Predictions of a model fitted to DFT.

When BaY$_3$S$_4$ (P6$_3$/mmc) is calculated with ML-r²SCAN+rVV10, the ε$_2$^inter(0.5 eV) is 39.9. When Zn$_2$Ga$_3$Sn (Cmcm) is calculated with ML-r²SCAN, the ε$_2$^inter(0.5 eV) is 231. We ran ML-r²SCAN on TaPd$_2$Zn (P4/mmm) and found that its ε$_2$^inter(0.5 eV) is 46. When Ba$_2$SrZn$_3$Pd$_2$Pt (R3m) is calculated with ML-r²SCAN, the ε$_2$^inter(0.5 eV) is 53. When AsPt (Pmmn) is calculated with ML-r²SCAN, the ε$_2$^inter(0.5 eV) is 32.6. We ran ML-r²SCAN on MgSi6 (P4/mmm) and found that its ε$_2$^inter(0.5 eV) is 8.3. We ran ML-r²SCAN on Eu$_2$Zr$_2$Bi$_2$AsS$_6$ (P-4) and found that its ε$_2$^inter(0.5 eV) is 21.9. When O3Rh4P4 (Immm) is calculated with ML-r²SCAN, the ε$_2$^inter(0.5 eV) is 21.1.